In0.375Al0.1875Ga0.4375As/InGaP (In fraction 0.9375) interface (substrate: InP(001)) by ML-HSE06 + spin-orbit coupling (remark: this method failed a lab check) → electron barrier from the first layer into the second 0.1 eV
In0.25Ga0.75As0.75Sb0.25/In0.625Ga0.375As0.5P0.5 interface (substrate: GaAs(001)) by ML-HSE06 + spin-orbit coupling (remark: this method failed a lab check) → electron barrier from the first layer into the second -0.1 eV
Zn0.875Mg0.125S0.625Te0.375/InP on InP(001) by ML-HSE06 + spin-orbit coupling (remark: this method failed a lab check) → electron barrier from the first layer into the second -0.5 eV
InGaAs (In fraction 0.1875)/AlGaAs (Al fraction 0.375) interface (substrate: In0.25Al0.75As(001)) by ML-HSE06 + spin-orbit coupling (remark: this method failed a lab check) → electron barrier from the first layer into the second 0.5 eV
Al0.4375Ga0.5625As0.4375P0.5625/Al0.875Ga0.125As0.75P0.25 on GaAs(001) by ML-HSE06 + spin-orbit coupling (remark: this method failed a lab check) → electron barrier from the first layer into the second -0.1 eV
AlAs/InAlP (In fraction 0.0625) interface (substrate: GaAs(001)) by ML-HSE06 + spin-orbit coupling (remark: this method failed a lab check) → electron barrier from the first layer into the second -0.4 eV
In0.0625Al0.75Ga0.1875N/Al0.875Ga0.125N on Al0.0625Ga0.9375N(0001) by ML-HSE06 + spin-orbit coupling (remark: this method failed a lab check) → electron barrier from the first layer into the second 0.4 eV
CdS0.5625Te0.4375/Zn0.5Cd0.5Se0.25Te0.75 on GaSb(001) by ML-HSE06 + spin-orbit coupling (remark: this method failed a lab check) → electron barrier from the first layer into the second 0.5 eV
SiGe (Ge fraction 0.96875)/ZnSe interface (substrate: Si(001)) by ML-HSE06 + spin-orbit coupling (remark: this method failed a lab check) → electron barrier from the first layer into the second 0.0 eV
In0.0625Al0.5625Ga0.375As/In0.0625Ga0.9375As0.3125Sb0.6875 interface (substrate: InAs0.8125Sb0.1875(001)) by ML-HSE06 + spin-orbit coupling (remark: this method failed a lab check) → electron barrier from the first layer into the second -0.1 eV
AlP/InAlAs (In fraction 0.4375) interface (substrate: InP(110)) by ML-HSE06 + spin-orbit coupling (remark: this method failed a lab check) → electron barrier from the first layer into the second 0.3 eV
GaAs/In0.3125Al0.6875As0.9375P0.0625 interface (substrate: In0.25Al0.75P(001)) by ML-HSE06 + spin-orbit coupling (remark: this method failed a lab check) → electron barrier from the first layer into the second -0.1 eV
GaAs0.3125Sb0.6875/In0.125Ga0.875Sb on GaSb(001) by ML-HSE06 + spin-orbit coupling (remark: this method failed a lab check) → electron barrier from the first layer into the second 0.3 eV
In0.25Al0.5625Ga0.1875As0.0625P0.9375/In0.1875Ga0.8125P0.6875Sb0.3125 interface (substrate: GaAs(001)) by ML-HSE06 + spin-orbit coupling (remark: this method failed a lab check) → electron barrier from the first layer into the second 0.3 eV
ZnSTe (Te fraction 0.3125)/SiGe (Ge fraction 0.84375) interface (substrate: Ge(110)) by ML-HSE06 + spin-orbit coupling (remark: this method failed a lab check) → electron barrier from the first layer into the second -0.1 eV
SiGe (Ge fraction 0.375)/SiGe (Ge fraction 0.25) interface (substrate: GaP(001)) by ML-HSE06 + spin-orbit coupling (remark: this method failed a lab check) → electron barrier from the first layer into the second -0.1 eV